Surrogate-model predictions

monoclinic HfO2 in P21/c, Al at a Hf site next to Be on the Hf site by surrogate HSE06 => binding energy when E_F lies at mid-gap -0.03 eV
wurtzite GaN, Mn_Ga substitutional defect next to an interstitial O atom by surrogate HSE06 => complex binding energy for total charge 0 0.94 eV
θ-Al2O3, nearest-neighbour configuration of substitutional Se on the O site and Mn at an interstitial site by ML-estimated HSE06 => equilibrium binding energy at mid-gap 0.31 eV
alpha-quartz GeO2 in P3121, Cu at a site normally held by Ge with P occupying one Ge site as its nearest neighbour by estimated HSE06 => binding energy for all-neutral constituents 5.33 eV
wurtzite AlN, Ca_Al substitutional defect as a nearest neighbour of interstitial N by estimated HSE06 => charge-conserving binding energy for Ca_Al(-1) + N_i(0) → Ca_Al–N_i(-1) 0.52 eV
beta-Si3N4, complex of Zn at a Si site and the N vacancy by estimated HSE06 => pair binding energy (Zn_Si(0) + v_N(+1) → Zn_Si–v_N(+1)) 3.51 eV
beta-Ga2O3, complex of Y at a site normally held by Ga and a single Ti atom replacing Ga at nearest-neighbour separation by estimated HSE06 => pair binding energy for a Fermi level at the host's own trapped hole's level 0.14 eV
bulk 2H-WSe2, La substituting for W with Ta on the W sublattice as its nearest neighbour by ML-predicted HSE06 => reaction energy gain for La_W(+1) + Ta_W(-1) + h⁺ → La_W–Ta_W(+1) 0.75 eV
HfSiO4 in I41/amd, first-neighbour pair formed by substitutional Mn on the Si site and Be at an interstitial site by ML-HSE06 => binding energy (positive if they attract) (Mn_Si(-1) + Be_i(+2) → Mn_Si–Be_i(+1)) 1.72 eV
α-quartz SiO2, N on O's site next to Na on Si's site by surrogate HSE06 => binding energy for all-neutral constituents 3.61 eV
bulk 2H-WS2, B on W's site next to Mg on W's site by surrogate HSE06 => fixed-charge binding energy (q = -1) 0.99 eV
orthorhombic Si2N2O, vacancy of N next to a vacancy of O by ML-predicted HSE06 => binding energy with the Fermi level at mid-gap 0.64 eV
silicon, Zn on Si's site next to interstitial Fe by surrogate HSE06 => binding energy (positive if they attract) (between neutral defects) 1.72 eV
cubic BN, Be_B-Ca_B complex by ML-predicted HSE06 => energy gain upon Be_B(-1) + Ca_B(0) → Be_B–Ca_B(-1) 0.34 eV
cubic Y2O3 in Ia-3, Mg_Y-O_Y complex by estimated HSE06 => association energy for Mg_Y(-1) + O_Y(-5) → Mg_Y–O_Y(-6) -0.86 eV
4H-SiC, S on Si's site next to Sc on Si's site by surrogate HSE06 => fixed-charge binding energy (q = -1) 0.46 eV